Machine-learning estimates, not calculations

| crystal | space group | case | method | remark | result |
|---|---|---|---|---|---|
| monoclinic HfO2 | P21/c | Na on Hf's site next to interstitial Cu | surrogate HSE06 hybrid DFT | shallow levels aren't counted | E(4-/2-) - E_VBM 5.53 eV |
| zinc-blende CdTe | No. 216 | P_i migration, q=+5 | ML-estimated r2SCAN meta-GGA | - | migration barrier 1.69 eV |
| wurtzite OZn | - | F_O-Fe_i complex | ML-predicted HSE06 hybrid DFT | shallow levels aren't counted | E(2+/3+) - E_VBM 0.73 eV |
| HfO4Zr | No. 7 | La_Hf-V_Zr complex, an ordered alloy | ML-estimated HSE06 hybrid DFT | - | binding energy Eb for (La_Hf–V_Zr)^{5-} from La_Hf^{-} + V_Zr^{4-} (isolated defects minus complex) -0.12 eV |
| beta-Ga2O3 | - | Cl_O-F_i complex | ML-estimated HSE06 hybrid DFT | - | binding energy Eb for (Cl_O–F_i)^{2+} from Cl_O^{+} + F_i^{+} (isolated defects minus complex) 0.04 eV |
| zinc-blende GaSb | No. 216 | Ni_i migration, q=+1 | ML-estimated r2SCAN meta-GGA | - | migration barrier 0.24 eV |
| θ-Al2O3 | No. 12 | diffusion of Al-site W via Al vacancies, q=0 | ML-r2SCAN meta-GGA | - | migration barrier 3 eV |
| 4H-SiC | P63mc | Ag on Si's site next to interstitial C | ML-HSE06 hybrid DFT | - | binding energy Eb for (Ag_Si–C_i)^{+} from Ag_Si^{-} + C_i^{2+} (isolated defects minus complex) 2.66 eV |